Machine-learning estimates, not calculations

We ran surrogate r2SCAN+rVV10 on tungsten(110) [Im-3m] grown on Li2PdO2(011) [Immm] (remark: this method failed a lab check: work of separation) and found that its work of separation is 1.92 J m⁻².
We ran surrogate r2SCAN+rVV10 on samarium(0001) [P63/mmc] grown on B13C2(0001) [R-3m] and found that its work of separation is 3.72 J m⁻².
When Ti5Si4(100) [P41212] grown on bismuth(0001) [R-3m] is calculated with surrogate r2SCAN+rVV10, the work of separation is 1.42 J m⁻².
We ran surrogate r2SCAN+rVV10 on neodymium antimonide (100) [Fm-3m] grown on Ti3AlC(110) [Pm-3m] and found that its work of separation is 2.31 J m⁻².
When tantalum monoboride (010) [Cmcm] grown on dicopper tin trisulfide (010) [Cc] is calculated with surrogate r2SCAN+rVV10 (remark: this method failed a lab check: work of separation), the work of separation is 3.37 J m⁻².
When Ta3B2(100) [P4/mbm] grown on calcium sulfide (100) [Fm-3m] is calculated with surrogate r2SCAN+rVV10 (remark: this method failed a lab check: work of separation), the work of separation is 1.15 J m⁻².
We ran surrogate r2SCAN+rVV10 on Zr5Si3(10-10) [P63/mcm] grown on digallium pentatelluride (101) [I4/m] (remark: this method failed a lab check: work of separation) and found that its work of separation is 2.64 J m⁻².
We ran surrogate r2SCAN+rVV10 on cobalt(0001) on top of carbon(001) (diamond type) (remark: this method failed its lab check) and found that its work of separation is 3.61 J m⁻².
When nickel monoboride (111) [Cmcm] grown on lanthanum copper oxysulfide (001) [P4/nmm] is calculated with surrogate r2SCAN+rVV10 (remark: this method failed a lab check: work of separation), the work of separation is 1.71 J m⁻².
When gold(001) on top of rock salt-type niobium nitride (001) is calculated with surrogate r2SCAN+rVV10 (remark: this method has passed no lab check, and failed one on pairs that react), the work of separation is 1.95 J m⁻².
We ran surrogate r2SCAN+rVV10 on P6/mmm YGa2(10-11) on P4/mmm CoPt(001) and found that its work of separation is 3.68 J m⁻².
We ran surrogate r2SCAN+rVV10 on titanium diboride (10-12) [P6/mmm] grown on Cu3Au(100) [Pm-3m] and found that its work of separation is 3.7 J m⁻².
We ran surrogate r2SCAN+rVV10 on R-3m Y2C(0001) on P63/mmc Dy(10-10) and found that its work of separation is 1.69 J m⁻².
When dimolybdenum boride (001) [I4/mcm] grown on platinum(110) [Fm-3m] is calculated with surrogate r2SCAN+rVV10, the work of separation is 5.4 J m⁻².
We ran surrogate r2SCAN+rVV10 on Mo3B2(110) [P4/mbm] grown on SrCuAs(10-10) [P63/mmc] (remark: this method failed a lab check: work of separation) and found that its work of separation is 2.32 J m⁻².
We ran surrogate r2SCAN+rVV10 on Cmcm TaB(111) on P4/mmm MnGa(001) and found that its work of separation is 4.3 J m⁻².
When sodium bromide (100) [Fm-3m] grown on barium magnesium tungstate (110) [Fm-3m] is calculated with surrogate r2SCAN+rVV10, the work of separation is 0.49 J m⁻².
When gold(111) [Fm-3m] grown on CsAgO(110) [I4/m] is calculated with surrogate r2SCAN+rVV10 (remark: this method failed a lab check: work of separation), the work of separation is 0.65 J m⁻².
We ran surrogate r2SCAN+rVV10 on bismuth iridate (110) [Fd-3m] grown on palladium(111) [Fm-3m] and found that its work of separation is 2.36 J m⁻².
We ran surrogate r2SCAN+rVV10 on lanthanum fluoride selenide (0001) [P63/mmc] grown on barium fluoride (111) [Fm-3m] and found that its work of separation is 0.85 J m⁻².
When Mn2Au(110) [I4/mmm] grown on molybdenum dioxide (101) [P42/mnm] is calculated with surrogate r2SCAN+rVV10, the work of separation is 2.17 J m⁻².
When I4/mcm Ni2B(211) on R-3 Mo3Te4(10-11) is calculated with surrogate r2SCAN+rVV10, the work of separation is 1.59 J m⁻².
We ran surrogate r2SCAN+rVV10 on Fm-3m TaC(100) on P63/mmc C(0001) and found that its work of separation is 0.63 J m⁻².
We ran surrogate r2SCAN+rVV10 on scandium(III) telluride (001) [Fddd] grown on AgLaOS(102) [P4/nmm] and found that its work of separation is 0.81 J m⁻².